ML estimates for materials that may not exist (not simulated directly)

We ran ML-r²SCAN on ClNb₃₀C₃₀H (space group P2₁/c) and found that its bulk modulus is 269 GPa. When an YOF(0001)/tetragonal BaTiO₃(100) stack is calculated with ML-r2SCAN+rVV10 with HSE06 band edges, the valence offset (film less substrate) is -0.4 eV. We ran ML-r²SCAN on the (100) surface of silver zinc gallium sulfide AgZn₂GaS₄ (space group Cm) and found that its surface energy is 0.4 J/m². We ran ML-r2SCAN+rVV10 on Pm-3n Nb3Sn(110) on Pnma YScO3(110) (remark: this method failed a lab check) and found that its work of separation is 2.4 J/m². We ran ML-r²SCAN on AsKNiO₄ (space group R3̄) and found that its estimated band gap is 3.0 eV. We ran ML-r²SCAN on crystalline WPtC2 on amorphous Al2O3 with 4.5 O/nm² between them (remark: a learned potential made the glass; this method failed a lab check) and found that its effective work function is 4.9 eV. We ran ML-HSE06 on RbCrTeO6 (space group P312) and found that its estimated band gap is 2.7 eV. When the (011) surface of AgCu₂InMg₁₀Rh₂ (space group P1) is calculated with ML-r²SCAN, the work function is 3.6 eV.